{"compound": "YHf6N9", "space_group": "R-3", "system": "neutral vacant N site, in the nitrogen-rich limit", "method": "ML-DFT (PBEsol)", "formation energy [eV]": 3.73}